Machine-learning estimates, not calculations

{"formula": "film of gold (100) on digallium pentatelluride (121)", "xc": "ML-r2SCAN+rVV10", "remark": "this method failed a lab check: work of separation", "work of separation [J/m²]": 1.23}
{"formula": "Ag(001) on C(111) (diamond structure)", "xc": "ML-r2SCAN+rVV10", "remark": "this method failed its lab check", "work of separation [J/m²]": 0.94}
{"formula": "film of HoTl (111) on iridium (111)", "xc": "ML-r2SCAN+rVV10", "work of separation [J/m²]": 3.78}
{"formula": "film of aluminum (111) on strontium stannate (010)", "xc": "ML-r2SCAN+rVV10", "remark": "this method failed a lab check: work of separation", "work of separation [J/m²]": 2.26}
{"formula": "niobium (110)/lanthanum indate (010) interface", "xc": "ML-r2SCAN+rVV10", "remark": "this method failed a lab check: a work of adhesion's change between two substrates", "work of separation [J/m²]": 3.38}
{"formula": "platinum (111)/niobium nitride (001) interface", "xc": "ML-r2SCAN+rVV10", "remark": "this method has passed no lab check, and failed one on pairs that react", "work of separation [J/m²]": 3.5}
{"formula": "film of neodymium oxytelluride (103) on zinc diselenide (110)", "xc": "ML-r2SCAN+rVV10", "work of separation [J/m²]": 0.87}
{"formula": "film of zirconium (0001) on silver (110)", "xc": "ML-r2SCAN+rVV10", "work of separation [J/m²]": 2.87}